compound & functional & remark & E_form [eV atom⁻¹] \\
\hline
amorphous 57.1SrO-27.9La2O3-13SiO2-1.9Ta2O5 (mol%) & ML-r²SCAN & a learned potential made the glass & -3.23 \\
amorphous Ga40Si11Te27Se22 & ML-r2SCAN+D3 & a learned potential made the glass & -0.36 \\
amorphous 54.5Al2O3-19.1Ta2O5-18.2SiO2-8.2Sc2O3 (mol%) & ML-r²SCAN & a learned potential made the glass & -3.11 \\
amorphous As15S41Se44 & ML-r2SCAN+D3 & a learned potential made the glass & 0.06 \\
amorphous As18S82 & ML-r2SCAN+D3 & a learned potential made the glass & 0.02 \\
amorphous Al0.52Si0.32Ta0.16O0.929N0.594 & ML-r²SCAN & a learned potential made the glass & -2.22 \\
amorphous 60SiO2-34.7SrO-5.3Al2O3 (mol%) & ML-r²SCAN & a learned potential made the glass & -3.10 \\
amorphous Si16Ge7Se54Te23 & ML-r2SCAN+D3 & a learned potential made the glass & -0.18 \\
amorphous Sb42Ta36Ti22 oxynitride with 8% N & ML-r²SCAN & a learned potential made the glass & -2.32 \\
amorphous Al0.58Y0.42O0.83N0.447 & ML-r²SCAN & a learned potential made the glass & -2.65 \\
amorphous Ga38Sb16Se46 & ML-r2SCAN+D3 & a learned potential made the glass & -0.44 \\
amorphous Ge21Al7Se38Te34 & ML-r2SCAN+D3 & a learned potential made the glass & -0.14 \\
amorphous Si17Ga4Se63Te16 & ML-r2SCAN+D3 & a learned potential made the glass & -0.22 \\
amorphous Sc0.67Si0.33O0.958N0.472 & ML-r²SCAN & a learned potential made the glass & -2.71 \\
amorphous Si50Al30Y20 oxide & ML-r²SCAN & a learned potential made the glass & -3.16 \\
amorphous Ge22As12Te43Se23 & ML-r2SCAN+D3 & a learned potential made the glass & 0.01 \\